In place of calculations or measurements, all entries below give a machine-learned model's estimate of what the named method would yield. Some random noise has been added.

The surrogate DFT-r2SCAN result for the solute segregation energy (energy with the dopant at its preferred interface site less that with it in the semiconductor) of the C_i defect at an interface site in the Ta5Si3/Si(111) stack (remark: an idealized interface) is -2.08 eV.
Estimated E$_b$ (energy released on pairing) for neutral defects for Li at an interstitial site adjacent to C at an interstitial site in elemental silicon-I (surrogate DFT-HSE06): 0.9 eV.
According to surrogate DFT-HSE06, the Eb for neutral pair from neutral constituents (energy released on pairing) for a substitutional Ru impurity at the Ga site next to a substitutional Te impurity at the N site in wurtzite gallium nitride (#186) equals about 1.9 eV.
Turning to the Ga-on-Ge substitution at the interface of Ge(110) with an overlayer of V3Ge (remark: an idealized interface), the surrogate DFT-r2SCAN segregation energy (best interface site versus semiconductor bulk, negative values favour pile-up) amounts to -0.2 eV.
With exchange and correlation described by surrogate r2SCAN+rVV10, the film-substrate work of separation (including relaxation, with the impurity remaining on the surface where it is more stable) for Au(111) in contact with LiNbO3(11-20) across an interface containing 2.4e14 atoms/cm² of B (remark: this method failed a lab check: a work of adhesion's change between two substrates) is about 1.0 J m-2.
The surrogate DFT-HSE06 result for the binding energy (positive if they attract) (between neutral defects) of the silicon–gallium complex (Si_Cu–Ga_Cu) in cuprite (Cu2O) is about 1.7 eV.
Within surrogate r2SCAN+rVV10, the film-substrate work of separation (including relaxation, with the impurity remaining on the surface where it is more stable) for the AgMg(110)/MoB2(10-14) stack with an amount of O equivalent to 1/3 ML between the layers (remark: this method has passed no lab check, and failed one on pairs that react) comes to 1.76 J m-2.
According to surrogate DFT-r2SCAN, the work of separation (relaxed, with the impurity staying on whichever surface gives the lower energy) for WSi2(101) covered first with 1.12 ML of C and then with Ga(010) (remark: not checked against measurements) equals 1.5 J m-2.
For the NiGe (MnP type)/Ge(001) interface with an extra Mn atom between lattice sites (remark: an idealized interface), surrogate DFT-r2SCAN gives the segregation energy (minimum dopant energy over interface sites minus its energy within the semiconductor) as -2.39 eV.
Evaluating the E_b for neutral pair from neutral constituents (> 0 is attractive) for the Si_As-B_Ga complex in CuAu-I ordered In0.5Ga0.5As (ordered arrangement of the alloy atoms) with surrogate DFT-HSE06 gives about 0.1 eV.
For In(101) in contact with Mo-terminated Mo2B(001) across an interface containing O at 2.2 atoms per nm² (remark: not checked against measurements), the impurity-modified work of separation expected from surrogate DFT-r2SCAN is about 1.79 J m-2.
For a system consisting of the AlO1.29N0.14/Si(001) interface with the S_i defect (remark: an idealized interface; a learned potential made the glass), the surrogate DFT-r2SCAN bulk-to-interface segregation energy is -2.1 eV.
The table lists the surrogate DFT-r2SCAN interfacial segregation energy for a single Na interstitial at the junction of Zr2Si and SiGe(110) (remark: an idealized interface) as about -0.83 eV.
Our surrogate DFT-HSE06 estimate of the binding energy (positive if they attract) (between neutral defects) for the Pt_Zn–V_Zn pair in zinc-blende ZnSe is 1.8 eV.
System: IrO2(100) coated with Au(001), with 9.4 atoms of Ti per square nanometre at the boundary (remark: this method has passed no lab check, and failed one on pairs that react); functional: surrogate r2SCAN+rVV10; relaxed work of separation: 1.8 J m-2.
The surrogate DFT-HSE06 data give the binding energy for neutral pair from neutral constituents (> 0 is attractive) for a Ni dopant on an Al site neighboring an O self-interstitial in rhombohedral AlLaO<sub>3</sub> (R-3c, no. 167) as about -0.1 eV.
Density functional theory with surrogate DFT-HSE06 puts the binding energy Eb for neutral defects (energy cost of separating the pair) for cobalt incorporated on the silicon sublattice paired with lanthanum incorporated on the germanium sublattice (Co_Si–La_Ge) in zinc-blende Si₀.₅Ge₀.₅ (ordered alloy) at 1.7 eV.
As for the Pt(001)/ZrSiO4(100) interface after the addition of O at a dose of 3.2e14 cm^-2 (remark: not checked against measurements), the interfacial work of separation with surrogate DFT-r2SCAN comes out at about 0.76 J m-2.
